Estimates for ideal, clean interfaces

Compound  Method  Remark  Work of separation [J/m²]
TiAl3-type NbGa3(101)/trigonal Mg3Sb2(0001) interface  ML-predicted r²SCAN+rVV10  this method failed a lab check: work of separation  1.52
Fd-3m LiGa(111) on F-43m BeS(110)  ML-predicted r²SCAN+rVV10  this method failed a lab check: work of separation  0.45